NaSb(PO4)2 in C2/m by ML-r2SCAN -> electronic contribution to the dielectric constant from r2SCAN 2.72
monoclinic Ba2F7Gd in P21/c, monoclinic by ML-HSE06 -> ε∞ 2.37
ScBO3 in R-3c by ML-HSE06 -> ε∞ 3.37
GeAl2WO8 in Cmmm by ML-r2SCAN+U and HSE06 -> ε∞ 4.22
trigonal F6GaKV in P312, trigonal by ML-HSE06 -> ε∞ 1.95
rhombohedral Ga5O12Sc3 in R-3, rhombohedral by ML-r2SCAN -> ε∞ 4.18
C12H13ClN2OS in P-1 by ML-HSE06 -> ε∞ 2.94
rhombohedral CuGe14InO7SiTe11 in R3m, rhombohedral by ML-r2SCAN and r2SCAN+rVV10 -> ε∞ 12.7
triclinic AgNb4P2RbS20 in P1, triclinic by ML-HSEsol -> ε∞ 5.21
monoclinic Mn4(C2O4)(PO4)2·2H2O in P21/c, monoclinic by ML-HSE06 -> ε∞ 2.70
Zn2Ga4SiOs2S11 in I-42m by ML-r2SCAN -> electronic contribution to the dielectric constant from r2SCAN 7.72
rhombohedral C3N6Sc2 in R-3c, rhombohedral by ML-r2SCAN -> electronic contribution to the dielectric constant from r2SCAN 4.18
monoclinic BiF17La2Sn in P21/m, monoclinic by ML-HSE06 -> ε∞ 2.35
orthorhombic F6GdMoO4W in Cmcm, orthorhombic by ML-r2SCAN+U and HSE06 -> ε∞ 2.90
monoclinic CaO4W in C2/m, monoclinic by ML-HSE06 -> ε∞ 2.69
monoclinic Ba2O8Zr3 in C2/m, monoclinic by ML-r2SCAN -> electronic contribution to the dielectric constant from r2SCAN 3.72